Estimated by a model fitted to DFT

We ran ML-predicted r2SCAN+rVV10 on the cubic PbTiO₃ (100)/SrSb₂O₆ (101̄2) interface and found that its ideal work of separation is 1.5 J m-2. We ran ML-predicted r2SCAN+rVV10 on the PrOBr (001)/NiF₂ (100) interface and found that its ideal work of separation is 0.3 J m-2. We ran ML-predicted r2SCAN+rVV10 on the TeO₂ (101)/InSb (100) interface and found that its ideal work of separation is 0.6 J m-2. We ran ML-predicted r2SCAN+rVV10 on the FeNi (100)/LaMg₂ (100) interface and found that its ideal work of separation is 3 J m-2.